Surrogate-model predictions

Formula	System	Functional	Remark	Transition level above valence band (-1/-2) [eV]
monoclinic HfO2	sodium interstitial defect neighboring interstitial hafnium	ML-estimated HSE06	shallow levels aren't counted	5.63